These calculated values have been blurred a little, so none is exact

{"formula": "tetragonal ZrO2", "case": "interstitial N diffusion, 3- charge state", "xc": "approximate r²SCAN", "remark": "With this defect the whole of the smaller supercell can distort from the tetragonal structure, and fall in r2SCAN by 1.6 eV; The lowest form's or the saddle's largest moves, in the smaller cell and then in HSE06, add up to over 0.8 Å, so HSE06's value is less sure", "3D migration energy barrier Em [eV]": 2.08}
{"formula": "ordered crystalline InGaZnO4", "case": "interstitial B diffusion, 3+ charge state", "xc": "approximate r²SCAN", "[0 1 0] migration barrier [eV]": 1.35}
{"formula": "bixbyite In2O3", "case": "migration of the Ca_{In}–Va_{In} pair, 4- charge state", "xc": "approximate r²SCAN", "remark": "The guest and the vacancy have formal charges of one sign, so they may repel, and be kept together only by the definition", "3D migration energy barrier Em [eV]": 2.36}
{"formula": "wurtzite BeO", "case": "migration of the Cl_{O}–Va_{O} pair, 3+ charge state", "xc": "approximate r²SCAN", "remark": "The guest and the vacancy have formal charges of one sign, so they may repel, and be kept together only by the definition", "migration barrier within the (0 0 1) plane [eV]": 2.7}
{"formula": "WS2", "sg": "P63/mmc", "case": "Se migration by the vacancy mechanism, bulk 2H, on S's site, paired with a vacancy of S, charge 0", "xc": "approximate r²SCAN", "remark": "At the highest saddle the closed shell isn't the lowest electronic state; If the spin changes on the way, to 2 unpaired electrons, the barrier in r2SCAN could be as low as 3.18 eV; If the spin changes on the way, to 2 unpaired electrons, the barrier in HSE06 could be as low as 3.23 eV", "migration barrier within the (0 0 1) plane [eV]": 3.29}
{"formula": "SnO", "sg": "P4/nmm", "case": "Ti migration by the interstitial mechanism, tetragonal, charge +2", "xc": "approximate r²SCAN", "remark": "r2SCAN's barrier changed by +0.40 eV from the smaller supercell to the larger, so it may not be converged in the cell's size", "migration barrier within the (0 0 1) plane [eV]": 2.35}
{"formula": "Si3N4", "sg": "P63/m", "case": "Ca migration by the interstitial mechanism, β-phase, charge +2", "xc": "approximate r²SCAN", "[0 0 1] migration barrier [eV]": 0.17}
{"formula": "rutile TiO2", "case": "interstitial Zn diffusion, 2+ charge state", "xc": "approximate r²SCAN", "[0 0 1] migration barrier [eV]": 0.05}
{"formula": "zinc-blende InP", "case": "migration of the Se_{P}–Va_{P} pair, 2+ charge state", "xc": "approximate r²SCAN", "remark": "The guest and the vacancy have formal charges of one sign, so they may repel, and be kept together only by the definition", "3D migration energy barrier Em [eV]": 2.16}
{"formula": "bixbyite Sc2O3", "case": "migration of the La_{Sc}–Va_{Sc} pair, 3- charge state", "xc": "approximate r²SCAN", "3D migration energy barrier Em [eV]": 2.94}
{"formula": "3C-SiC", "case": "migration of the Ge_{Si}–Va_{Si} pair, 1- charge state, unpaired electrons: 3", "xc": "approximate r²SCAN", "remark": "If the spin changes on the way, to 1 unpaired electrons, the barrier in r2SCAN could be as low as 3.52 eV; If the spin changes on the way, to 1 unpaired electrons, the barrier in HSE06 could be as low as 3.47 eV", "3D migration energy barrier Em [eV]": 4.11}
{"formula": "Al2O3", "sg": "C2/m", "case": "Ni migration by the interstitial mechanism, θ-phase, charge +2, unpaired electrons: 2", "xc": "approximate r²SCAN", "[0 1 0] migration barrier [eV]": 0.8}